Estimates from a network trained on simulations for possibly hypothetical materials

When Nb(110)/corundum-structured Ga2O3(11−20) is calculated with ML-r²SCAN+rVV10 (remark: this method failed a lab check), the ideal work of separation (W_sep) is 3.14 J m⁻².